A fitted model's guesses for known or invented materials (not first-principles results):

When KRbTl$_2$Br$_4$ (potassium rubidium thallium bromide) (P2/m) is calculated with ML-r2SCAN+rVV10 shifted to the HSE06 gap, the Abbe number is 21.6. When Cs$_2$Ti(SH)$_2$S$_2$ (R3) is calculated with ML-r2SCAN+rVV10 shifted to the HSE06 gap, the Abbe number is 10.7. When O$_{10}$H$_9$Sn (P2$_1$/c) is calculated with ML-r2SCAN+rVV10 shifted to the HSE06 gap, the Abbe number is 42.8. We ran ML-r2SCAN shifted to the HSE06 gap on Fr$_2$MgH$_4$ (francium magnesium hydride) (P2$_1$/c) and found that its Abbe number is 20.6.